Approximate values: calculated results with some random noise added.

Estimated conduction band offset of Mo$_{0.25}$W$_{0.75}$Te$_2$ with respect to PtTeS for monolayer Mo$_{0.25}$W$_{0.75}$Te$_2$ stacked on monolayer PtTeS (remark: unreliable, as it has next to no gap) (approximate r2SCAN+rVV10 with HSE06 band edges): about 1.2 eV.
The conduction band offset of BiOBr with respect to GaS for BiOBr on GaS, according to approximate r2SCAN+rVV10 with HSE06 band edges, is about -0.98 eV.
The approximate r2SCAN+rVV10 with HSE06 band edges number for the conduction band offset of LaOCl with respect to HfS$_2$ of monolayer LaOCl stacked on monolayer HfS$_2$ is about 2.85 eV.
The table lists the approximate r2SCAN+rVV10 with HSE06 band edges conduction band offset of ZrSe$_2$ with respect to WSTe for ZrSe2 on WSTe (remark: unreliable, as it has next to no gap) as about -1.1 eV.
For monolayer ZrSeS stacked on monolayer antimonene (remark: unreliable, as it has next to no gap), the conduction band offset of ZrSeS with respect to antimonene expected from approximate r2SCAN+rVV10 with HSE06 band edges is about -1.38 eV.
Approximate r2SCAN+rVV10 with HSE06 band edges conduction band offset of Mo$_{0.5}$W$_{0.5}$Te$_2$ with respect to WSSe for monolayer Mo$_{0.5}$W$_{0.5}$Te$_2$ stacked on monolayer WSSe: about -0.36 eV.
Approximate r2SCAN+rVV10 with HSE06 band edges puts the conduction band offset of ZrSSe with respect to SiH for ZrSSe on SiH (remark: unreliable, as it has next to no gap) at -2.0 eV.
In the case of BiOBr on Bi2Te3, the conduction band offset of BiOBr with respect to Bi$_2$Te$_3$ from approximate r2SCAN+rVV10 with HSE06 band edges is 0.25 eV.
The approximate r2SCAN+rVV10 with HSE06 band edges data give the conduction band offset of YOBr with respect to BN for monolayer YOBr stacked on monolayer BN as about -1.26 eV.
The entry for monolayer LaOCl stacked on monolayer HfNCl records the approximate r2SCAN+rVV10 with HSE06 band edges conduction band offset of LaOCl with respect to HfNCl as about 2.0 eV.
If approximate r2SCAN+rVV10 with HSE06 band edges is used for monolayer MoTeS stacked on monolayer HfSeS, the resulting conduction band offset of MoTeS with respect to HfSeS is 0.0 eV.
Question: For monolayer ZrNCl stacked on monolayer BiClTe, what is the conduction band offset of ZrNCl with respect to BiClTe in approximate r2SCAN+rVV10 with HSE06 band edges? Answer: -0.09 eV.
We consider monolayer WSeS stacked on monolayer Mo$_{0.75}$W$_{0.25}$Te$_2$, for which the approximate r2SCAN+rVV10 with HSE06 band edges conduction band offset of WSeS with respect to Mo$_{0.75}$W$_{0.25}$Te$_2$ is -0.31 eV.
In the case of monolayer SrFI stacked on monolayer InSe, the conduction band offset of SrFI with respect to InSe from approximate r2SCAN+rVV10 with HSE06 band edges is 2.5 eV.
Here the conduction band offset of SnS with respect to MoTe$_2$ for monolayer SnS stacked on monolayer MoTe$_2$ is given by approximate r2SCAN+rVV10 with HSE06 band edges as about 0.9 eV.
Estimated conduction band offset of MoTeS with respect to phosphorene for monolayer MoTeS stacked on monolayer phosphorene (approximate r2SCAN+rVV10 with HSE06 band edges): about -1.05 eV.
Approximate r2SCAN+rVV10 with HSE06 band edges | monolayer PdS$_2$ stacked on monolayer BiTeI | conduction band offset of PdS$_2$ with respect to BiTeI | 0.94 eV
The conduction band offset of WTeSe with respect to MoS$_2$ that approximate r2SCAN+rVV10 with HSE06 band edges assigns to monolayer WTeSe stacked on monolayer MoS$_2$ is 0.11 eV.
